LaRh4P3 (P4/mmm)
functional: ML-r2SCAN
cohesive energy per atom: 5.5 eV per atom

CaBiO2Br (Cmcm)
functional: ML-r2SCAN
cohesive energy per atom: 4.4 eV per atom

InPd$_5$Se$_2$ (I4/mmm, no. 139)
functional: ML-r2SCAN+rVV10
cohesive energy per atom: 4.2 eV per atom

AsCoNb (Pnma, no. 62)
functional: ML-r2SCAN
cohesive energy per atom: 5.2 eV per atom

Al$_2$Au$_2$LaSr (P$\bar{3}$m1, no. 164)
functional: ML-r2SCAN
cohesive energy per atom: 4.0 eV per atom

K4U2Sb3Te5Ru6 (P3m1)
functional: ML-r2SCAN+rVV10
cohesive energy per atom: 4.4 eV per atom

La$_6$PdPt$_5$ (P2/m, no. 10)
functional: ML-r2SCAN
cohesive energy per atom: 5.8 eV per atom

As$_4$FeS$_9$Se$_4$Tl$_4$ (P$\bar{1}$, no. 2)
functional: ML-r2SCAN+rVV10
cohesive energy per atom: 3.3 eV per atom

Cu$_3$F$_2$H$_6$O$_6$Zn (P$\bar{3}$m1, no. 164)
functional: ML-r2SCAN+rVV10
cohesive energy per atom: 3.8 eV per atom

Cs2RaSc9Hf6N18 (P-31m)
functional: ML-r2SCAN
cohesive energy per atom: 6.4 eV per atom

F$_3$SbSe$_2$ (P$\bar{6}$2m, no. 189)
functional: ML-r2SCAN
cohesive energy per atom: 3.3 eV per atom

ClHgAsP (C2/c)
functional: ML-r2SCAN
cohesive energy per atom: 2.3 eV per atom

Na4Ga9O18 (Cmmm)
functional: ML-r2SCAN
cohesive energy per atom: 4.4 eV per atom

Bi$_2$Se$_4$Te (Cmcm, no. 63)
functional: ML-r2SCAN+rVV10
cohesive energy per atom: 2.8 eV per atom

C23H13Cl2NO (P-1)
functional: ML-r2SCAN+rVV10
cohesive energy per atom: 5.5 eV per atom

Nd2ZrSe5 (Pnma)
functional: ML-r2SCAN
cohesive energy per atom: 5.3 eV per atom